A fitted model's guesses for real and hypothetical materials (not calculations):

formula; space group; functional; remark; result
Si0.53125Ge0.40625Sn0.0625/Ge interface, coherently strained to (001)-oriented GaAs; -; ML-HSE06 + SOC; this method failed a lab check; ΔE_c (second layer relative to the first layer) 0.22 eV
CsCdPO4; P21; ML-r²SCAN; -; m_h* 7.6 m_0
Au (001)/YOF (0001) (rhombohedral oxyfluoride type) interface; -; ML-r2SCAN+rVV10 with HSE06 band edges; -; electron injection barrier 3.90 eV
Y12Co6Pt; Im-3; ML-r²SCAN; -; ħω_p 1.47 eV